# Approximate values from a learned model for possibly hypothetical materials

LaScO3 on GaAs was studied in ML-r2SCAN with hybrid band edges (remark: a learned potential made the glass; this method failed a lab check), where its barrier height for electrons going from the semiconductor to the insulator equals 2.0 eV.
amorphous Ge0.9Nb0.1O2.05 on Si was studied in ML-r2SCAN with hybrid band edges (remark: a learned potential made the glass; this method failed a lab check), where its barrier height for electrons going from the semiconductor to the insulator equals 0.8 eV.
Within ML-r2SCAN with hybrid band edges, Be0.6Hf0.4O1.4 on 4H-SiC (remark: a learned potential made the glass; this method failed a lab check) is found to have a barrier height for electrons going from the semiconductor to the insulator of 1.3 eV.
Sm0.7B0.3O1.5 on monolayer MoS2 was studied in ML-r2SCAN with hybrid band edges (remark: a learned potential made the glass; this method failed a lab check; 4f levels left out), where its barrier height for electrons going from the semiconductor to the insulator equals 3.5 eV.